Values estimated by a neural network for materials that may not exist (not first-principles results).

Q: What does ML-r2SCAN+rVV10 give for Ge-Te-O-N glass (cation ratio Ge:Te = 96:4, N/(N+O) = 0.83) (remark: a learned potential made the glass)?
A: The ΔE_form is -0.48 eV atom⁻¹.

Q: What does ML-r2SCAN on a learned potential's paths give for vacancy-mediated Cu self-diffusion in cubic Ge3Cu3O [Fd-3m] (path: the easiest)?
A: The E_m is 0.41 eV.

Task: estimate the ML-r2SCAN result for orthorhombic barium magnesium platinum oxide (BaMgPt2O6) [Cmcm].
Answer: bulk modulus B 96 GPa

Task: estimate the ML-HSE06 with spin–orbit coupling result for the Zn0.8125Cd0.1875S0.0625Se0.9375/AlP heterojunction on a (001) InAs substrate (remark: this method failed a lab check).
Answer: valence-band edge of Zn0.8125Cd0.1875S0.0625Se0.9375 above that of AlP -0.23 eV

Q: What does ML-r2SCAN give for Hf3PtRh2Bi3 [Imm2]?
A: The predicted band gap E_g is 0.00 eV.

Task: estimate the ML-r2SCAN+rVV10 result for ErAuSn (100) (F-43m) on Ca2SnO4 (101) (Pbam) (remark: this method failed a lab check).
Answer: ideal work of separation 1.40 J/m^2

Task: estimate the ML-r2SCAN result for tetragonal lithium thallium hafnium fluoride (LiTlHfF6) [P42nm].
Answer: formation energy -3.43 eV atom⁻¹

Task: estimate the ML model of a learned potential result for SrTaAlSiOx glass (Sr:Ta:Al:Si = 34:31:21:14).
Answer: mass density 5.09 g/cm³